Learned estimates of DFT results (not first-principles results):

[ML-r2SCAN with HSE06 band edges] CaSb2O6 (P-31m, trigonal), N_{O} defect, at the chemical potential limit most favorable to the defect (remark: further charges may be stable): formation energy with Fermi level in mid gap = 3.56 eV
[ML-r²SCAN] Mo/GaP(001) stack: interface energy = 1.10 J/m²
[ML-HSE06+SOC] GaAs0.125Sb0.875/AlAs0.3125Sb0.6875 on InSb(110) (remark: this method failed a lab check): electron barrier from the first layer into the second = 0.69 eV
[ML-PBE0] SrHgHf7O16 (P1): static dielectric constant = 21.5